Estimated by a model fitted to DFT

With ML-predicted r²SCAN+rVV10, we obtain for the P63/mmc TaS2(0001)/P21/m Ir4Si5(001) interface a work of separation of 1.36 J m⁻².